Neural-network predictions for known or invented materials (not simulated directly)

Q: What does ML-HSE06 hybrid DFT give for the (100) face of monoclinic barium yttrium silver sulfide (Ba2YAg5S6) [C2/m] (from the bulk band edges)?
A: The electron affinity is 2.4 eV.

Task: estimate the ML-HSE06 hybrid DFT result for the (10-10) face of hexagonal GaSiO3 [P63/mmc] (from the bulk band edges).
Answer: electron affinity 2.1 eV

Task: estimate the ML-r2SCAN meta-GGA result for the (10-12) face of hexagonal SrAl(BO3)F2 [P-62c] (from the bulk band edges).
Answer: electron affinity 1.1 eV

Task: estimate the ML-r2SCAN+U result for the (11-1) surface of LaCr2InO6 [P2/c] (from the bulk band edges).
Answer: electron affinity 2.8 eV

Task: estimate the ML-HSE06 hybrid DFT result for the (130) surface of CaGeO3 [Cmcm] (from the bulk band edges).
Answer: electron affinity 1.8 eV

Task: estimate the ML-r2SCAN meta-GGA result for the (10-14) face of rhombohedral Na2P4O11 [R-3c] (from the bulk band edges).
Answer: electron affinity 2.4 eV

Q: What does ML-r2SCAN+rVV10 give for the (100) face of tetragonal barium manganese bismuth fluoride (BaMnBiF) [P4/nmm] (from the bulk band edges)?
A: The electron affinity is 2.4 eV.

Q: What does ML-HSE06 hybrid DFT give for the (130) face of orthorhombic copper thorium selenide (Cu2ThSe3) [Cmcm] (from the bulk band edges)?
A: The electron affinity is 3.6 eV.

Q: What does ML-r2SCAN+rVV10 give for the (130) face of orthorhombic CsB2S3 [Cmcm] (from the bulk band edges)?
A: The electron affinity is 2.2 eV.

Q: What does ML-HSE06 hybrid DFT give for the (110) face of orthorhombic sodium zinc sulfide (Na2ZnS2) [Ibam] (from the bulk band edges)?
A: The electron affinity is 0.7 eV.

Q: What does ML-HSE06 hybrid DFT give for the (10-10) face of rhombohedral copper manganese oxide (CuMnO3) [R-3] (from the bulk band edges)?
A: The electron affinity is 5.3 eV.

Q: What does ML-HSE06 hybrid DFT give for the (100) face of orthorhombic Mg6Sc6In3AgS20 [P2221] (from the bulk band edges)?
A: The electron affinity is 4.0 eV.

Q: What does ML-HSE06 hybrid DFT give for the (101) surface of Sr7SiN6 [Pbcn] (from the bulk band edges)?
A: The electron affinity is 0.2 eV.

Q: What does ML-r2SCAN meta-GGA give for the (10-17) face of rhombohedral RaTa2As2O11 [R-3m] (from the bulk band edges)?
A: The electron affinity is 4.6 eV.

Q: What does ML-r2SCAN+rVV10 give for the (210) face of orthorhombic barium zirconium selenide (BaZrSe3) [Pnma] (from the bulk band edges)?
A: The electron affinity is 4.7 eV.

Q: What does ML-r2SCAN+U give for the (10-11) face of rhombohedral ZnGe4O8 [R-3m] (from the bulk band edges)?
A: The electron affinity is 3.9 eV.